Estimated by a model fitted to DFT

| crystal | functional | remark | ideal work of separation [J m-2] |
|---|---|---|---|
| Pm-3m TiTc(110) deposited on P6$_{3}$/m Nb$_{3}$Te$_{4}$(10-10) | ML-predicted r2SCAN+rVV10 | - | 2.12 |
| P4/mbm Nb$_{3}$B$_{2}$(110) deposited on Fm-3m Cu(111) | ML-predicted r2SCAN+rVV10 | - | 3.64 |
| Fm-3m TbAs(100) deposited on Pnma Ir$_{2}$Si(001) | ML-predicted r2SCAN+rVV10 | - | 2.41 |
| Fd-3m Ge(110) deposited on P6$_{3}$/mmc LaSeF(10-10) | ML-predicted r2SCAN+rVV10 | - | 0.53 |
| P6$_{3}$/mmc Tb(0001) deposited on R-3c Zr$_{3}$O(0001) | ML-predicted r2SCAN+rVV10 | - | 2.77 |
| P6$_{3}$/mmc Ti$_{3}$SiC$_{2}$(0001) deposited on I4/mcm Hf$_{2}$Si(101) | ML-predicted r2SCAN+rVV10 | - | 3.69 |
| P-3m1 Sc$_{2}$C(0001) deposited on Fm-3m SrCl$_{2}$(111) | ML-predicted r2SCAN+rVV10 | this method failed a lab check: work of separation | 0.7 |
| P6$_{3}$/mmc NiSb(10-10) deposited on Fm-3m RbBr(100) | ML-predicted r2SCAN+rVV10 | this method failed a lab check: work of separation | 0.22 |
| P-31m Ta$_{2}$N(0001) deposited on R-3c Ni$_{3}$C(10-14) | ML-predicted r2SCAN+rVV10 | - | 5.67 |
| Zn(0001)/zircon-structured ZrSiO$_{4}$(100) | ML-predicted r2SCAN+rVV10 | this method failed a lab check: a work of adhesion's change between two substrates | 0.57 |
| P6/mmm YB2(10-11) on Im-3m W(110) | ML-predicted r2SCAN+rVV10 | - | 3.88 |
| Pnma LaGaO$_{3}$(100) deposited on P6$_{3}$/mmc MoS$_{2}$(0001) | ML-predicted r2SCAN+rVV10 | - | 0.42 |
| TiAl(101)/wurtzite-structured GaN(10−10) | ML-predicted r2SCAN+rVV10 | this method failed its lab check | 2.9 |
| Pb(111)/α-MoB-structured MoB(112) | ML-predicted r2SCAN+rVV10 | this method has passed no lab check, and failed one on pairs that react | 1.73 |
| Mo(110)/α-MoB-structured WB(112) | ML-predicted r2SCAN+rVV10 | this method has passed no lab check, and failed one on pairs that react | 5.01 |
| LaCrO₃(100) on top of Xe(110) | ML-predicted r2SCAN+rVV10 | - | 0.27 |
| Fd-3m NdPt2(110) on Pnma Ir2Si(010) | ML-predicted r2SCAN+rVV10 | - | 3.69 |
| Pm-3m TiIr$_{3}$(100) deposited on Fd-3m ZrMo$_{2}$(100) | ML-predicted r2SCAN+rVV10 | - | 6.01 |
| P63/mmc Zr(0001) on R-3m CuAlO2(11-20) | ML-predicted r2SCAN+rVV10 | this method failed a lab check: work of separation | 2.24 |
| Im-3m Nb(110) deposited on Fm-3m PbSe(100) | ML-predicted r2SCAN+rVV10 | this method failed a lab check: work of separation | 2.39 |
| Zr(0001)/Ga-terminated 211 MAX-structured Ti$_{2}$GaC(0001) | ML-predicted r2SCAN+rVV10 | this method has passed no lab check, and failed one on pairs that react | 3.68 |
| P6$_{3}$/mmc Os(10-10) deposited on R-3m SrSn$_{2}$As$_{2}$(0001) | ML-predicted r2SCAN+rVV10 | - | 1.98 |
| P-31m Ta$_{2}$N(11-2-1) deposited on Cmcm CaAg(001) | ML-predicted r2SCAN+rVV10 | - | 2.15 |
| P4/mmm TiAl(001) deposited on Pnma SrHfO$_{3}$(010) | ML-predicted r2SCAN+rVV10 | this method failed a lab check: work of separation | 2.71 |